Values estimated by a neural network (not first-principles results).

| formula | space group | system | method | remark | result |
|---|---|---|---|---|---|
| CdSe$_2$Zn | #31 | Cu substituting for Zn (Cu$_\text{Zn}$), in the growth limit that most favours this defect | ML-r²SCAN+rVV10 with HSE06 band edges | further charges may be stable | formation energy with Fermi level in mid gap 0.3 eV |
| AlCuS$_4$Sn | #91 | Cu-site vacancy (V$_\text{Cu}$), in the growth limit that most favours this defect | ML-r²SCAN+rVV10 with HSE06 band edges | further charges may be stable | formation energy with Fermi level in mid gap 0.4 eV |
| lutetium niobate (LuNbO$_4$) | #15 | O-site vacancy (V$_\text{O}$), in the growth limit that most favours this defect | ML-r²SCAN with HSE06 band edges | further charges may be stable | formation energy with Fermi level in mid gap -0.2 eV |
| Ac2O3 | P-3m1 | interstitial F | an ML model of the study of a defect (r²SCAN, against HSE06's band edges) | further charges may be stable | defect's formation energy in mid-gap, under the growth that favours it 0.3 eV |
| rubidium triiodide (RbI$_3$) | #62 | H in an interstitial position (H$_\text{i}$), in the growth limit that most favours this defect | ML-r²SCAN+rVV10 with HSE06 band edges | further charges may be stable | formation energy with Fermi level in mid gap 1.4 eV |
| Ge$_3$Si$_{13}$ | #1 | Ni substituting for Ge (Ni$_\text{Ge}$) | an ML model of the study of a defect (r²SCAN, against HSE06's band edges) | further charges may be stable | defect's formation energy in mid-gap, under the growth that favours it 2.5 eV |
| SeSi$_3$Te$_5$ | #14 | Se-site vacancy (V$_\text{Se}$), in the growth limit that most favours this defect | ML-r²SCAN+rVV10 with HSE06 band edges | further charges may be stable | formation energy with Fermi level in mid gap 1.1 eV |
| AsIrS | #61 | Cd substituting for As (Cd$_\text{As}$), in the growth limit that most favours this defect | ML-r²SCAN+rVV10 with HSE06 band edges | further charges may be stable | formation energy with Fermi level in mid gap 1.7 eV |
| Mg4RuO5 | I4/m | interstitial Li | an ML model of the study of a defect (r²SCAN, against HSE06's band edges) | further charges may be stable | defect's formation energy in mid-gap, under the growth that favours it 4.6 eV |
| BeHg$_2$Se$_3$ | #9 | Se-site vacancy (V$_\text{Se}$), in the growth limit that most favours this defect | ML-r²SCAN+rVV10 with HSE06 band edges | further charges may be stable | formation energy with Fermi level in mid gap 0.9 eV |
| Cs$_2$F$_8$Ru | #12 | F-site vacancy (V$_\text{F}$) | an ML model of the study of a defect (r²SCAN, against HSE06's band edges) | further charges may be stable | defect's formation energy in mid-gap, under the growth that favours it 0.4 eV |
| BaN$_8$OSi$_6$ | #44 | P substituting for N (P$_\text{N}$), in the growth limit that most favours this defect | ML-r²SCAN with HSE06 band edges | further charges may be stable | formation energy with Fermi level in mid gap 2.1 eV |
| CdP$_4$Si$_2$Zn | #82 | Cl in an interstitial position (Cl$_\text{i}$) | an ML model of the study of a defect (r²SCAN, against HSE06's band edges) | further charges may be stable | defect's formation energy in mid-gap, under the growth that favours it 3.7 eV |
| LiInMo3O8 | P3m1 | Mg on Li's site, in the growth that favours it most | ML-r²SCAN with HSE06 band edges | further charges may be stable | formation energy with Fermi level in mid gap 0.1 eV |
| GaO$_3$Sc | #148 | Ni substituting for Sc (Ni$_\text{Sc}$), in the growth limit that most favours this defect | ML-r²SCAN with HSE06 band edges | further charges may be stable | formation energy with Fermi level in mid gap 0.1 eV |
| Mg$_4$S$_6$Th | #63 | Mg-site vacancy (V$_\text{Mg}$), in the growth limit that most favours this defect | ML-r²SCAN with HSE06 band edges | further charges may be stable | formation energy with Fermi level in mid gap 0.6 eV |
| Au$_3$P$_7$Sn | #11 | O substituting for P (O$_\text{P}$), in the growth limit that most favours this defect | ML-r²SCAN with HSE06 band edges | further charges may be stable | formation energy with Fermi level in mid gap 2.3 eV |
| magnesium nitride (Mg$_3$N$_2$) | #206 | As substituting for N (As$_\text{N}$), in the growth limit that most favours this defect | ML-r²SCAN with HSE06 band edges | further charges may be stable | formation energy with Fermi level in mid gap 2.2 eV |
| Al2AsP | P-4m2 | interstitial Co | an ML model of the study of a defect (r²SCAN, against HSE06's band edges) | further charges may be stable | defect's formation energy in mid-gap, under the growth that favours it 1.9 eV |
| Be$_3$O$_4$Zn | #47 | Be-site vacancy (V$_\text{Be}$), in the growth limit that most favours this defect | ML-r²SCAN with HSE06 band edges | further charges may be stable | formation energy with Fermi level in mid gap -0.1 eV |
| MoSe$_2$Te$_2$W | #187 | vanadium substituting for W, in the growth limit that most favours this defect | ML-r²SCAN+rVV10 with HSE06 band edges | further charges may be stable | formation energy with Fermi level in mid gap 0.2 eV |
| Rb$_2$Te$_3$ | #62 | Sb substituting for Te (Sb$_\text{Te}$), in the growth limit that most favours this defect | ML-r²SCAN+rVV10 with HSE06 band edges | further charges may be stable | formation energy with Fermi level in mid gap 0.6 eV |
| Al$_2$As$_4$Ca$_3$ | #15 | Se substituting for As (Se$_\text{As}$), in the growth limit that most favours this defect | ML-r²SCAN with HSE06 band edges | further charges may be stable | formation energy with Fermi level in mid gap 1.0 eV |
| As$_5$In$_5$Te$_2$Zn | #55 | As-site vacancy (V$_\text{As}$), in the growth limit that most favours this defect | ML-r²SCAN with HSE06 band edges | further charges may be stable | formation energy with Fermi level in mid gap 1.4 eV |